ZnCdI4 (space group No. 218) | ML-DD-RSH-CAM with spin-orbit coupling | predicted band gap: 4.45 eV
Sc3Sb3As2Se12 (space group P4/mmm) | ML-hybrid DFT (HSE06) | predicted band gap: 0.65 eV
ZnSbGaSe4 (space group I-4) | ML-hybrid DFT (HSE06) | predicted band gap: 1.98 eV
LaDyS3 (space group R3) | ML-hybrid DFT (HSE06) (remark: 4f levels left out) | predicted band gap: 3.44 eV
Li2Si2O5·3H2O (space group No. 155) | ML-hybrid DFT (HSE06) | predicted band gap: 7.07 eV
Sr2PoTe (space group No. 23) | ML-hybrid DFT (HSE06) | predicted band gap: 2.39 eV
Mg4Ba6Te9O3 (space group No. 160) | an ML model of an optimally tuned hybrid with spin-orbit coupling | predicted band gap: 1.65 eV
TaCrBO6 (space group No. 1) | ML-hybrid DFT (HSE06) | predicted band gap: 1.95 eV
CrTePtWO8 (space group No. 2) | ML-hybrid DFT (HSE06) | predicted band gap: 1.60 eV
La8Tc3Ge4RuO28 (space group P-1) | ML-hybrid DFT (HSE06) | predicted band gap: 2.10 eV
Nb3Fe3InTe3 (space group Imm2) | ML-hybrid DFT (HSE06) | predicted band gap: 1.00 eV
CoTlSbF6 (space group No. 1) | ML-hybrid DFT (HSE06) | predicted band gap: 4.69 eV